Zr2TiO6 (P2/c), interstitial Zr by an ML model of the study of a defect (r2SCAN, against HSE06's band edges) (remark: further charges may be stable) → defect formation energy at mid-gap under the most favorable growth conditions 0.13 eV